Properties predicted by machine learning for materials that may not exist (not calculations).

crystal	space group	system	theory	remark	E(0/−) - E$_{VBM}$ [eV]
orthorhombic Ba1 F4 Mg1	Cmc2$_1$	fluorine interstitial (F$_{\mathrm{i}}$)	ML-r²SCAN with HSE06 band edges	further charges may be stable	2.49
KNpGeO5	C2/c	N on O's site	ML-HSE06	further charges may be stable	1.83
Hf5O9S	Pca21	O vacancy	ML-DD-RSH-CAM	further charges may be stable	3.51
Au2O(SeO3)2	Pba2	N on O's site	ML-DD-RSH-CAM	further charges may be stable	2.69